Estimated by a model fitted to DFT

P63/mmc Tm(10-11) on F-43m ZrCoBi(110) by surrogate r²SCAN+rVV10 (remark: this method failed a lab check: work of separation) => work of separation 2.68 J/m²
orthorhombic YSi (001) on top of cubic LaMg$_3$ (110) by surrogate r²SCAN+rVV10 => work of separation 1.66 J/m²
P6/mmm HfB2(11-20) on P63/mmc La(0001) by surrogate r²SCAN+rVV10 => work of separation 3.41 J/m²
cubic NbRh$_3$ (100) on top of hexagonal Ti$_5$Si$_3$ (0001) by surrogate r²SCAN+rVV10 => work of separation 4.75 J/m²
orthorhombic ZrGe$_2$ (010) on top of cubic ScSb (100) by surrogate r²SCAN+rVV10 => work of separation 1.52 J/m²
HfO$_2$ (110) (Pca2$_1$) on top of orthorhombic FeAs$_2$ (010) by surrogate r²SCAN+rVV10 => work of separation 0.87 J/m²
hexagonal Ti$_2$AlC (0001) on top of cubic Ir$_2$P (110) by surrogate r²SCAN+rVV10 => work of separation 5.5 J/m²
cubic YAg (110) on top of tetragonal Zr$_9$S$_2$ (101) by surrogate r²SCAN+rVV10 => work of separation 2.36 J/m²
monoclinic PbTi$_3$O$_7$ (001) on top of hexagonal ZnO (0001)A by surrogate r²SCAN+rVV10 => work of separation 1.2 J/m²
F-43m LiZnN(110) on Pmc21 ScAlN2(110) [wurtzite (10-10)] by surrogate r²SCAN+rVV10 => work of separation 2.37 J/m²
Pnma Co2Si(100) on C2/c SrGeO3(11-1) by surrogate r²SCAN+rVV10 (remark: this method failed a lab check: work of separation) => work of separation 1.26 J/m²
tetragonal BaHBr (001) on top of rhombohedral AgScO$_2$ (01$\bar{1}$2) by surrogate r²SCAN+rVV10 => work of separation 0.41 J/m²
rhombohedral Sb (0001) on top of trigonal SrGeTeO$_6$ (11$\bar{2}$2) by surrogate r²SCAN+rVV10 (remark: this method failed a lab check: work of separation) => work of separation 0.8 J/m²
hexagonal TaB$_2$ (10$\bar{1}$1) on top of monoclinic AlNbO$_4$ (110) by surrogate r²SCAN+rVV10 (remark: this method failed a lab check: work of separation) => work of separation 1.05 J/m²
cubic NbIr$_3$ (111) on top of cubic CoSi$_2$ (111) by surrogate r²SCAN+rVV10 => work of separation 4.31 J/m²
Cmcm DyCl3(021) on P21/m HfSe3(10-1) by surrogate r²SCAN+rVV10 => work of separation 0.34 J/m²
tetragonal Ba$_2$ZrS$_4$ (101) on top of cubic RbBr (100) by surrogate r²SCAN+rVV10 => work of separation 0.3 J/m²
F-43m CdTe(110) on P63mc CdS(11-20) by surrogate r²SCAN+rVV10 => work of separation 0.24 J/m²
Fm-3m GeTe(110) on Pm-3m ScF3(100) by surrogate r²SCAN+rVV10 => work of separation 0.34 J/m²
hcp Os(0001) grown on rhombohedral BaSnF6(11-20) by surrogate r²SCAN+rVV10 (remark: this method failed a lab check: work of separation) => work of separation 0.55 J/m²
R-3m B13C2(01-12) on P63mc MoN(11-20) by surrogate r²SCAN+rVV10 => work of separation 4.89 J/m²
P42/ncm AuBr(001) on I-42d MgSiAs2(101) by surrogate r²SCAN+rVV10 => work of separation 0.29 J/m²
rhombohedral Ti$_8$C$_5$ (0001) on top of orthorhombic CuTe (001) by surrogate r²SCAN+rVV10 => work of separation 2.58 J/m²
Ag (111) on corundum-structured In$_2$O$_3$ (11$\bar{2}$0) by surrogate r²SCAN+rVV10 (remark: this method failed a lab check: a work of adhesion's change between two substrates) => work of separation 1.08 J/m²
tetragonal CuInS$_2$ (103) on top of hexagonal AgCoO$_2$ (0001) by surrogate r²SCAN+rVV10 => work of separation 1.64 J/m²
P63/mmc LiO(10-10) on P63mc AlN(10-10) by surrogate r²SCAN+rVV10 => work of separation 1.24 J/m²
hexagonal AuSn (10$\bar{1}$0) on top of orthorhombic Ni$_2$Si (101) by surrogate r²SCAN+rVV10 => work of separation 2.05 J/m²
trigonal HfTe$_2$ (0001) on top of cubic PrB$_6$ (111) by surrogate r²SCAN+rVV10 => work of separation 0.47 J/m²
Fm-3m ThN(100) on Cmcm ZrSi2(001) by surrogate r²SCAN+rVV10 => work of separation 2.05 J/m²
hexagonal Be (0001) on top of cubic Cu$_3$TaTe$_4$ (110) by surrogate r²SCAN+rVV10 (remark: this method failed a lab check: work of separation) => work of separation 0.72 J/m²
cubic DyH$_2$ (110) on top of tetragonal MgH$_2$ (110) by surrogate r²SCAN+rVV10 (remark: this method failed a lab check: work of separation) => work of separation 0.97 J/m²
cubic HoRh (100) on top of cubic Mo$_3$Ga (100) by surrogate r²SCAN+rVV10 => work of separation 4.9 J/m²